Learned estimates of DFT results for real and hypothetical materials (not simulated directly):

Crystal, Space group, System, Method, Remark, Result
Cu2MgSiSeS3, Pmn21, temperature: 300, ML-r2SCAN, -, "κL (avg., isotopically pure, 300 K, r2SCAN-BTE) 4.4 W/m·K"
Ti3Ir on amorphous HfSiO4, -, -, ML-r2SCAN, a learned potential made the glass; this method failed a lab check, WF_eff 3.94 eV
Ca2Ir2Sn, C2/c, -, ML-r2SCAN, -, E_f -0.63 eV/atom
a-Hf0.88Al0.06Mg0.06O1.51N0.267, -, -, ML-r2SCAN, a learned potential made the glass, dielectric constant κ (static) 20.1
SrLu2O4, Cmcm, -, ML-PBE0, -, static dielectric constant 17.6
amorphous As23Sb24S32Te21, -, -, an ML model of a learned potential, -, dens. 4.62 g/cm³
Rb2GeCl6, Fm-3m, "(331) surface, from the bulk band edges", ML-HSE06, -, ionization energy 7.92 eV
Si0.28125Ge0.71875/Al0.9375Ga0.0625As on GaAs(110), -, -, ML-HSE06 with spin–orbit coupling, this method failed a lab check, valence band step from Al0.9375Ga0.0625As to Si0.28125Ge0.71875 0.99 eV